Surrogate-model predictions (not calculations):

Calculations on TaTi2W2Se3S7 (space group P3m1) with ML-r2SCAN+rVV10 yield a modulus of rigidity (G) of 31.1 GPa.

With ML-r2SCAN+rVV10, we obtain for a (0 0 1)-oriented surface of RbLi2In3AsP3 (space group Imm2) a surface energy σ of 0.48 J/m2.

With ML-HSE06, we obtain for NiPtS4 (space group P1) an estimated E_gap of 0.91 eV.

With ML-r2SCAN, we obtain for Ca2Y2Sc2ZrTiO12 (space group Pc) a static εr of 33.2.

Calculations on glassy Ge28Se7S65 with an ML model of a learned potential yield a mass density of 2.48 g/cm3.

Calculations on KTaO3/CaZrO3, pseudomorphic on GdScO3(001) with an ML model of a dielectric-dependent hybrid + SOC (remark: this method failed a lab check) yield a hole barrier from KTaO3 into CaZrO3 of 0.24 eV.

Calculations on Mg4FePt8Au3 (space group P-3) with ML-r2SCAN yield an estimated E_gap of 0.00 eV.

Calculations on amorphous B12Ge14Te74 with ML-r2SCAN (remark: a learned potential made the glass) yield a static relative permittivity of 24.1.

Calculations on amorphous As20Te80 with an ML model of a learned potential yield a mass density of 5.68 g/cm3.

With ML-r2SCAN+rVV10, we obtain for an Al(100) contact to ML WSSe (Se side down) an unrelaxed work of separation W_sep of 0.37 J/m2.

Calculations on glassy Si0.52Y0.25Al0.23O1.606N0.103 with an ML model of a learned potential yield a mass density of 3.20 g/cm3.

Calculations on RbPaAt6 (space group C2/m) with ML-r2SCAN+rVV10 yield a modulus of rigidity (G) of 4.57 GPa.